Estimates, from a fitted model

# ML-estimated resistivity [μΩ cm]; ML-estimated thermal conductivity [W/m·K]; ML-estimated Young modulus [GPa]; ML-estimated shear modulus [GPa]; ML-estimated volume per atom [Å³]
BaNi2As0.57P1.43: 53, 16.1, 99, 39.1, 18.9
Dy₃Ni₂₈.₉Re₀.₁C₄B₁₀ (P4/nmm, #129): 72, 13.5, 217, 83, 10.2
MgLaGe₂: 60, 9.9, 105, 43.8, 23
MgRh₁.₉₉C₀.₀₁ (P6/mmm, #191): 38.7, 22.4, 151, 55, 15.3
CeNiCo₃: 62, 9.8, 122, 43.2, 13.8
Si₀.₄₅Ta₀.₅₅B₂: 23.8, 43.6, 458, 187, 8.9
Ag₁₀Ge₁₆Hg₅: 51, 14.3, 68, 24.4, 20
IrC: 49.6, 53, 333, 137, 10.6